Formula & Symmetry & Theory & Remark & Result \\
\hline
film of PtSi on 3C-SiC(001) & - & ML-r²SCAN with HSE06 band edges & this method failed a lab check & Schottky barrier to the conduction band 0.60 eV \\
β-In0.25Ga1.75O3/β-Al1.25Ga0.75O3 on β-Al0.25In0.5Ga1.25O3(001) & - & an ML model of a dielectric-dependent hybrid+SOC & this method failed a lab check & valence band discontinuity ΔEv (positive if higher in the first layer) 0.16 eV \\
manganese(II) dicyanamide (MnC4N6) & P4_2/mnm, No. 136 & ML-r2SCAN & - & hole effective mass 8.8 m₀ \\
amorphous Ge20Si42S38 & - & ML-r²SCAN+D3 & a learned potential made the glass & formation energy E_f -0.26 eV/atom \\